crystal; symmetry; method; C_abs/V of a small sphere in water (700–1350 nm) [μm²/μm³]
Au₂CuIn₂Zn₃; No. 1; ML-DFT-r2SCAN; 2.39
SnRhNiHf; No. 216; ML-DFT-r2SCAN; 7.25
GaSr₃O; No. 221; ML-DFT-r2SCAN; 12.1
Au₂NiCa; No. 160; ML-DFT-r2SCAN; 6.28
Al₁₃Ta; No. 12; ML-DFT-r2SCAN; 1.96
SnPd₆Sr₂Sb; No. 12; ML-DFT-r2SCAN; 7.09
SnGaCa; No. 156; ML-DFT-r2SCAN; 4.87
Zn₆Cu₅Ni; No. 71; ML-DFT-r2SCAN; 1.15
CuPd₃Ba₂Si₄; No. 115; ML-DFT-r2SCAN; 5.42
Ir₂SnCaAs; No. 119; ML-DFT-r2SCAN; 6.33
Pb₂ZnIrSc; No. 156; ML-DFT-r2SCAN; 5.26
Cu₂LaP₂; No. 164; ML-DFT-r2SCAN; 12.0
Ta3Ti3V18Te6Pd4; P1; ML-DFT-r2SCAN; 3.80
Sr₂I₃GaSc₄; No. 115; ML-DFT-r2SCAN; 8.16
GaPt₂Te₃; No. 26; ML-DFT-r2SCAN; 5.11
SPd6Au; P4/mmm; ML-DFT-r2SCAN; 4.20
W₄AmO₁₂; No. 164; ML-r2SCAN+U; 24.4
GaRu₄Nb₃; No. 166; ML-DFT-r2SCAN; 3.16
Pd₃Cu₂VCa₂N₄; No. 8; ML-DFT-r2SCAN; 6.67
Sr8Al3; P-1; ML-DFT-r2SCAN; 6.23
Sc₂SrAs₃; No. 164; ML-r2SCAN+rVV10; 11.5
Ti₁₇Mg₃BaN₂₁; No. 194; ML-DFT-r2SCAN; 11.5
Sn₈Ga₄In₁₂Ca₃; No. 71; ML-DFT-r2SCAN; 1.95
Ir₃Yb₅; No. 193; ML-DFT-r2SCAN; 4.62